crystal  symmetry  system  theory  remark  result
Zr4IrCo  I4/mcm  -  ML-r2SCAN meta-GGA  -  intensity reflection coefficient at 633 nm 58.8 %
LaSc2Zr  R-3m  -  ML-r2SCAN meta-GGA  -  dip reflectivity R_dip 59.3 %
ScVO2(SeO3)2  P21/c  Ga on Sc's site  ML-HSE06 hybrid DFT  further charges may be stable  (+/0) charge transition level below the CBM 3.38 eV
Zr3ZnMg2  Cmmm  -  ML-r2SCAN meta-GGA  -  unscreened Drude plasma frequency ħω_p 2.09 eV
BaCu3Si  P4/nmm  -  ML-r2SCAN meta-GGA  -  C44 34.6 GPa
SnO2  P42/mnm  substitutional fluorine on the oxygen site, in the growth that favours it most  ML-r2SCAN with HSE06 band edges  further charges may be stable  formation energy at the VBM for charge state 0 0.35 eV
Sr2GdPaO6  P21/c  -  ML-r2SCAN meta-GGA  -  estimated direct band gap with SOC 3.41 eV
V2Si3O9  P321  -  ML-r2SCAN+U  -  mass density 3.39 g/cm^3
ZnMg2Sn2  P4/mbm  -  ML-r2SCAN meta-GGA  -  localised surface plasmon Q factor (−ε1/ε2) for 633 nm light 0.56
Sc2CrN4  P21/m  -  ML-r2SCAN meta-GGA  -  estimated hydrostatic deformation potential of the gap (dE_g/dlnV) 0.58 eV
Y2Ni2Au  Immm  -  ML-r2SCAN meta-GGA  -  imaginary part of the interband dielectric function at 1 eV 32.1
LaRhAgSi  P4/nmm  -  ML-r2SCAN meta-GGA  -  intensity reflection coefficient at 550 nm 47.5 %
Sr2HgO2Cl2  C2/m  -  ML-r2SCAN shifted to the HSE06 gap  -  zero-frequency electronic refractive index 1.83
ZrRuS  F-43m  -  ML-r2SCAN meta-GGA  -  maximum thickness-mode electromechanical coupling coefficient k_t² 0.33 %
Cu(001) in contact with YOF(0001)  -  -  ML-r2SCAN+rVV10  this method failed a lab check  equilibrium contact angle 141 deg
Zr2Li2GeSiP2  Pm-3m  -  ML-r2SCAN meta-GGA  -  minimum Drude plasma frequency over polarization directions 3.19 eV
CaCu4Al6  P-6m2  -  ML-r2SCAN meta-GGA  -  abs. cross section per particle volume (small sphere in water, 700–1350 nm) 3.48 μm²/μm³
Ba22Sr12Ca2GaCu5  I4/mmm  -  ML-r2SCAN meta-GGA  -  mean acoustic wave velocity 1.55 km/s
ordered Sr0.5Ca1.5Si  Pmc21  -  ML-r2SCAN meta-GGA  -  estimated derivative of the smallest direct gap with respect to ln V 1.69 eV
Ca4AgRh  P4/mmm  -  ML-r2SCAN meta-GGA  -  maximum plasma energy ħω_p 3.26 eV
La2Zr2Sc2TiBi8Pd8  I-42m  -  ML-r2SCAN meta-GGA  -  estimated direct band gap with SOC 0.47 eV
ErAlZn3Sb4  Pm-3m  -  ML-r2SCAN+rVV10  -  abs. cross section per particle volume (small sphere in water, 400–700 nm) 8.46 μm²/μm³
CsBiIn2Br6  R3  -  ML-r2SCAN+rVV10 shifted to the HSE06 gap  -  birefringence at 589 nm 0.031
Na3Sb(10-14) surface  P63/mmc  -  ML-r2SCAN+rVV10  -  height of occupied surface states above the valence-band maximum (VBM) 0.191 eV